A fitted model's guesses for possibly hypothetical materials (not first-principles results)

With an ML model of the study of a defect (r²SCAN, against HSE06's band edges), we obtain for $\mathrm{Ru_{As}}$ in KNa$_2$Cu$_2$AgAs$_2$ in No. 12 (remark: further charges may be stable) a defect's formation energy in mid-gap, under the growth that favours it of 2.84 eV.